All values below are estimates from a machine-learned model of what the named method would give, not calculations or measurements. Some random noise has been added.

In this work, the neutral complex binding energy for the Pt_i defect and the Mn interstitial side by side in rutile SnO2 at the ML-estimated HSE06 level is about 0.5 eV.
We consider one Ti atom in place of a host B atom directly beside C substituting for B in zinc-blende BAs (remark: all defects neutral), for which the ML-estimated HSE06 binding energy is about 1.1 eV.
System: an interstitial Pd atom and P occupying one Te site on neighbouring sites in zinc-blende ZnTe; functional: ML-estimated HSE06; neutral complex binding energy: 1.9 eV.
The pair binding energy that ML-estimated HSE06 assigns to Re substituting for Ti immediately neighbouring vanadium substituting for Ti in TiO2 (P42/mnm) (remark: all defects neutral) is about 2.3 eV.
The pair binding energy (energy of the isolated neutral defects minus that of the neutral pair) for an interstitial Mo atom as a nearest neighbour of W at a site normally held by Al in Al2O3 (R-3c), according to ML-estimated HSE06, is 3.3 eV.
